Surrogate-model predictions

- CdF$_2$(110) deposited on Bi$_2$MoO$_6$(120): surrogate r²SCAN+rVV10 separation work 1.03 J/m²
- NbAs$_2$(10$\bar{1}$) deposited on Mo(110): surrogate r²SCAN+rVV10 separation work 3.1 J/m²
- Ir(001) coating on V-terminated SrVO$_3$(001): surrogate r²SCAN+rVV10 (remark: this method has passed no lab check, and failed one on pairs that react) ideal work of separation (W$_{sep}$) 2.18 J/m²
- BaNb$_4$O$_6$(001) deposited on HoTl(100): surrogate r²SCAN+rVV10 separation work 2.72 J/m²
- Pt$_2$Ge(11$\bar{2}$1) deposited on YNiSb(110): surrogate r²SCAN+rVV10 (remark: this method failed a lab check: work of separation) separation work 2.51 J/m²
- Fm-3m Al(100) on R-3m Sr3V2O8(0001): surrogate r²SCAN+rVV10 (remark: this method failed a lab check: work of separation) separation work 0.64 J/m²
- P-43m Cu3TaS4(100) on Fd-3m ZnAl2O4(100): surrogate r²SCAN+rVV10 separation work 1.57 J/m²
- RuO$_2$(110) deposited on W$_2$C(111): surrogate r²SCAN+rVV10 separation work 4.08 J/m²
- Pmmn RuB2(110) on P-4m2 AlInP2(100) [zincblende (110)]: surrogate r²SCAN+rVV10 (remark: this method failed a lab check: work of separation) separation work 2.24 J/m²
- I41/amd Sn(100) on Ccce AuSn4(001): surrogate r²SCAN+rVV10 separation work 1.01 J/m²
- Ti$_5$Si$_3$(10$\bar{1}$0) deposited on SrMg(100): surrogate r²SCAN+rVV10 separation work 2.21 J/m²
- Nb$_3$Ge(111) deposited on InSiTe$_3$(0001): surrogate r²SCAN+rVV10 (remark: this method failed a lab check: work of separation) separation work 2.38 J/m²
- R-3m Bi4Se3(0001) on P6/mmm BaAg5(0001): surrogate r²SCAN+rVV10 separation work 1.06 J/m²
- NiSb(0001) deposited on Rh(100): surrogate r²SCAN+rVV10 separation work 4.22 J/m²
- TiTc(100) deposited on CdO(100): surrogate r²SCAN+rVV10 (remark: this method failed a lab check: work of separation) separation work 3.22 J/m²
- Ir$_2$Si(010) deposited on Sr$_2$GeSe$_4$(010): surrogate r²SCAN+rVV10 (remark: this method failed a lab check: work of separation) separation work 1.08 J/m²
- SrZrN$_2$(10$\bar{1}$4) deposited on NdCuS$_2$(001): surrogate r²SCAN+rVV10 separation work 0.94 J/m²
- LaZn$_5$(11$\bar{2}$1) deposited on Li(110): surrogate r²SCAN+rVV10 separation work 1.66 J/m²
- Re(0001) deposited on CaSe(100): surrogate r²SCAN+rVV10 (remark: this method failed a lab check: work of separation) separation work 1.26 J/m²
- Ti(0001) deposited on cubic ZrO$_2$(111): surrogate r²SCAN+rVV10 (remark: this method failed a lab check: work of separation) separation work 2.76 J/m²
- Pb(111) on Ti-ended PbTiO3(100) (tetragonal perovskite structure): surrogate r²SCAN+rVV10 (remark: this method failed a lab check: a work of adhesion's change between two substrates) ideal work of separation (W$_{sep}$) 0.5 J/m²
- Mg$_3$Sb$_2$(10$\bar{1}$1) deposited on BaCu$_2$S$_2$(001): surrogate r²SCAN+rVV10 separation work 1.05 J/m²
- LaRu$_2$(111) deposited on trigonal La$_2$O$_3$(0001): surrogate r²SCAN+rVV10 (remark: this method failed a lab check: work of separation) separation work 1.25 J/m²
- In(110) deposited on CaTi$_2$O$_4$(021): surrogate r²SCAN+rVV10 separation work 2 J/m²